ML estimates (not first-principles results)

Crystal & Symmetry & Theory & Remark & Estimated energy band gap [eV] \\
\hline
W3TeO12 & R-3, No. 148 & ML-r²SCAN+U & - & 2.4 \\
Hg2Be3Se5 & P21 & ML-r²SCAN+rVV10 & - & 1.6 \\
ScTe2In & Cmcm, No. 63 & ML-r²SCAN+rVV10 & - & 0.0 \\
Rb2AgCrSe4 & Fddd, No. 70 & ML-r²SCAN+rVV10 & - & 0.0 \\
CaMg2In2Sn2 & R-3m, No. 166 & ML-r²SCAN & - & 0.0 \\
Zr5InN4 & I4/m & ML-r²SCAN & - & 0.0 \\
La2Ti9WO20 & P21/c, No. 14 & ML-r²SCAN+U & - & 0.9 \\
NbSb2O5I & P-1, No. 2 & ML-r²SCAN+D4 & - & 1.4 \\
ErIn3Se6 & R3, No. 146 & ML-r²SCAN+rVV10 & 4f levels left out & 0.9 \\
Sc23ReSe24S24 & P1, No. 1 & ML-r²SCAN & - & 0.7 \\
ThIn3Te10Pt4 & Cm, No. 8 & ML-r²SCAN+rVV10 & - & 0.0 \\
Ca6PtZn5 & Cmmm, No. 65 & ML-PBEsol & - & 0.0 \\